Estimated by a model fitted to DFT

ML-estimated r²SCAN+rVV10 predicts that the Cmcm Pd₃Te₂(021)/R-3m As(0001) interface has a work of separation of 0.8 J/m².
ML-estimated r²SCAN+rVV10 predicts that Pnma P2O5(100) on F-43m AlSb(110) has a work of separation of 0.2 J/m².
ML-estimated r²SCAN+rVV10 gives the Fm-3m AgBr(110)/P4/nmm NdSF(001) interface a work of separation of 0.7 J/m².
ML-estimated r²SCAN+rVV10 predicts that the Im-3m W(100)/Cmcm CsCuO(010) interface (remark: this method failed a lab check: work of separation) has a work of separation of 0.6 J/m².